ML estimates (not calculations).

Within ML-r2SCAN, MoZnCa₂N₄ in I-42m, tetragonal is found to have a ΔE(VB1–VB2) of 0.144 eV.

Within ML-r2SCAN, LiInTeS in C2/m is found to have a ΔE(VB1–VB2) of 0.123 eV.

Within ML-r2SCAN, AlTaO₄ (aluminum tantalate) in I-4m2, tetragonal is found to have a ΔE(VB1–VB2) of 0.262 eV.

ZnK₂GeSe₄ in C2/c, monoclinic was studied in ML-r²SCAN+rVV10, where its ΔE(VB1–VB2) equals 0.007 eV.

S₂₄AsI₃ in R3m, rhombohedral was studied in ML-r²SCAN+rVV10, where its ΔE(VB1–VB2) equals 0.001 eV.

Zn₃EuAs₃ in Ama2, orthorhombic was studied in ML-r2SCAN, where its ΔE(VB1–VB2) equals 0.006 eV.

Within ML-r²SCAN+rVV10, Bi2Te2Se in P21/m is found to have a ΔE(VB1–VB2) of 0.064 eV.

Within ML-r²SCAN+rVV10, Bi4S3Se3 in Cm is found to have a ΔE(VB1–VB2) of 0.329 eV.

GaCd₄Gd₂LiCs₂Se₁₀ in P1, triclinic was studied in ML-r²SCAN+rVV10, where its ΔE(VB1–VB2) equals 0.057 eV.

Within ML-r²SCAN+rVV10, BaBi2O4 in R-3m is found to have a ΔE(VB1–VB2) of 0.106 eV.

C5H5CoN2O2 in P21/c was studied in ML-r²SCAN+rVV10, where its ΔE(VB1–VB2) equals 0.000 eV.

Ag₂Cs₃RbAs₂ in Pm, monoclinic was studied in ML-r²SCAN+rVV10, where its ΔE(VB1–VB2) equals 0.365 eV.

Within ML-r2SCAN, Li3Mg4BiTe3S in Cc is found to have a ΔE(VB1–VB2) of 0.046 eV.

GaLaB₂O₆ in C2/c, monoclinic was studied in ML-r2SCAN, where its ΔE(VB1–VB2) equals 0.117 eV.

K2LiAlP2 in Ibam was studied in ML-r²SCAN+rVV10, where its ΔE(VB1–VB2) equals 0.203 eV.

CsNaBeBr4 in P21/m was studied in ML-r²SCAN+rVV10, where its ΔE(VB1–VB2) equals 0.019 eV.

Within ML-r2SCAN, BiCaNa₂H in P4/mmm, tetragonal is found to have a ΔE(VB1–VB2) of 0.021 eV.

In₂Ca₂Se₅ in P-3m1, trigonal was studied in ML-r²SCAN+rVV10, where its ΔE(VB1–VB2) equals 0.000 eV.

Within ML-r²SCAN+rVV10, Li3Al3As16P2 in R-3 is found to have a ΔE(VB1–VB2) of 0.102 eV.

Within ML-r²SCAN+rVV10, SnRb₄SiS₆ in P-42₁m, tetragonal is found to have a ΔE(VB1–VB2) of 0.003 eV.

Sb₃AsSe₆ in P2₁/m, monoclinic was studied in ML-r²SCAN+rVV10, where its ΔE(VB1–VB2) equals 0.185 eV.

Within ML-r2SCAN, NaAl(AsO4)F in C2/c is found to have a ΔE(VB1–VB2) of 0.078 eV.

Al₂GeO₄ in Ama2, orthorhombic was studied in ML-r2SCAN, where its ΔE(VB1–VB2) equals 0.103 eV.

Within ML-r²SCAN+rVV10, P₁₈H₁₆O₄Se₂ in P-1, triclinic is found to have a ΔE(VB1–VB2) of 0.131 eV.

Within ML-r²SCAN+rVV10, C₇H₅N (benzonitrile) in Pc, monoclinic is found to have a ΔE(VB1–VB2) of 0.000 eV.

Within ML-r²SCAN+rVV10, Se₁₆H₂₂Sb₈O in C2, monoclinic is found to have a ΔE(VB1–VB2) of 0.092 eV.

RhOF in P3m1, trigonal was studied in ML-r²SCAN+rVV10, where its ΔE(VB1–VB2) equals 1.180 eV.

Within ML-r²SCAN+rVV10, C₁₃H₉BF₂P₂Sr in Cc, monoclinic is found to have a ΔE(VB1–VB2) of 0.000 eV.

Within ML-r2SCAN, BaHClF₂ in P2₁/m, monoclinic is found to have a ΔE(VB1–VB2) of 0.004 eV.

TaKB₂O₆ in Pmn2₁, orthorhombic was studied in ML-r2SCAN, where its ΔE(VB1–VB2) equals 0.005 eV.

Within ML-r2SCAN, RbBS₄O₁₂Cl₄ in Cc, monoclinic is found to have a ΔE(VB1–VB2) of 0.001 eV.

Within ML-r²SCAN+rVV10, W₂TeBr₃ in P2₁/c, monoclinic is found to have a ΔE(VB1–VB2) of 0.002 eV.